Estimated by a model fitted to DFT

Crystal & Theory & Remark & Interfacial work of separation [J/m²] \\
\hline
body-centered tetragonal In(101)/tetragonal Rb2HgO2(001) stack & ML-r2SCAN+rVV10 & this method failed a lab check: work of separation & 0.28 \\
CsCl-type HoHg(111)/hexagonal MoTe2(0001) stack & ML-r2SCAN+rVV10 & this method failed a lab check: work of separation & 1.26 \\
Pb(001)–CaF2(110) (fluorite structure) interface & ML-r2SCAN+rVV10 & this method failed a lab check: a work of adhesion's change between two substrates & 0.3 \\
rhombohedral TlErS2(0001)/tetragonal ThOTe(001) stack & ML-r2SCAN+rVV10 & - & 0.19 \\
Ba(110)–HfO2(101) (tetragonal zirconia structure) interface & ML-r2SCAN+rVV10 & this method failed a lab check: a work of adhesion's change between two substrates & 1.01 \\
cubic Nb3Ge(111)/wurtz-stannite Cu2HgSiS4(010) stack & ML-r2SCAN+rVV10 & this method failed a lab check: work of separation & 2.58 \\
hexagonal Nb5N6(10-12)/orthorhombic SrHfO3(001) stack & ML-r2SCAN+rVV10 & this method failed a lab check: work of separation & 1.8 \\
hexagonal Hf2S(10-12)/orthorhombic P(010) stack & ML-r2SCAN+rVV10 & this method failed a lab check: work of separation & 2.82 \\
cubic CoAl(110)/monoclinic Zn3Mo2O9(001) stack & ML-r2SCAN+rVV10 & this method failed a lab check: work of separation & 1.31 \\
R-3m B6O(10-11) on P42/mnm GeO2(101) & ML-r2SCAN+rVV10 & - & 3.61 \\
B2 TiTc(100)/cubic DyH2(111) stack & ML-r2SCAN+rVV10 & - & 2.7 \\
hexagonal TiB2(0001)/tetragonal GeO2(100) stack & ML-r2SCAN+rVV10 & this method failed a lab check: work of separation & 5.14 \\
orthorhombic PtSi(101)/orthorhombic Ru2Si(100) stack & ML-r2SCAN+rVV10 & - & 4.01 \\
cubic ScSb(100)/orthorhombic CoB(110) stack & ML-r2SCAN+rVV10 & - & 2.26 \\
Mo(110)–Li3PO4(010) (lithiophosphate structure) interface & ML-r2SCAN+rVV10 & this method failed a lab check: a work of adhesion's change between two substrates & 0.73 \\
orthorhombic ZnGeN2(010)/cubic Cu3TaS4(110) stack & ML-r2SCAN+rVV10 & - & 0.92 \\
tetragonal Ta3B2(110)/CsCl-type NdHg(100) stack & ML-r2SCAN+rVV10 & - & 3.5 \\
cubic K2SiF6(110)/orthorhombic Na2PtO2(010) stack & ML-r2SCAN+rVV10 & - & 0.47 \\
hexagonal Nb2GaC(0001)/hexagonal PtSn(10-10) stack & ML-r2SCAN+rVV10 & - & 3.31 \\
rhombohedral KPrO2(10-14)/cubic HfO2(110) stack & ML-r2SCAN+rVV10 & - & 1.59 \\
α-BaCu2S2(100)/α-GaGeTe(0001) stack & ML-r2SCAN+rVV10 & - & 0.56 \\
monoclinic MoO2(10-1)/C49 ZrSi2(001) stack & ML-r2SCAN+rVV10 & - & 1.91 \\
orthorhombic Pd2B(010)/AuCu3-type TmIn3(110) stack & ML-r2SCAN+rVV10 & - & 2.98 \\
Im-3m Cs(100) on I41md NbAs(101) & ML-r2SCAN+rVV10 & - & 1.37 \\
rhombohedral Sb(01-15)/hexagonal GaS(0001) stack & ML-r2SCAN+rVV10 & this method failed a lab check: work of separation & 0.18 \\
hexagonal MoS2(0001)/cubic RbCl(110) stack & ML-r2SCAN+rVV10 & - & 0.24 \\
hexagonal SrPd5(10-10)/fcc Au(110) stack & ML-r2SCAN+rVV10 & - & 2.77 \\
cubic YB12(111)/rhombohedral Sr3P2O8(0001) stack & ML-r2SCAN+rVV10 & this method failed a lab check: work of separation & 0.52 \\
rhombohedral Ga2O3(01-12)/rhombohedral ZnSnF6(01-12) stack & ML-r2SCAN+rVV10 & - & 0.99 \\
tetragonal Co2B(211)/tetragonal TiSb2(110) stack & ML-r2SCAN+rVV10 & - & 2.8 \\
hexagonal Tc(10-11)/hexagonal ZnO(11-20) stack & ML-r2SCAN+rVV10 & this method failed a lab check: work of separation & 2.41 \\
CrB-type TaB(010)/tetragonal FeNi(100) stack & ML-r2SCAN+rVV10 & - & 4.6 \\